Estimates, from a fitted model

Columns: ML-estimated band gap [eV]; ML-estimated Debye temperature [kelvin]
BiO₃Tb, 2.84, 290
CuGeS, 1.36, 320
Hg₀.₉Zn₀.₁Te, 0.15, 140
V1.87Yb0.13O5 [Pmmn], 2.14, 420
TlSm0.95Ce0.05Se2, 1.47, 180
CeH₇Mg₂Pd, 1.37, 420
Na0.05Cs0.95Ca2Nb3O10, 3.53, 420
CsPbI₁.₉₃Br₁.₀₇, 2.01, 110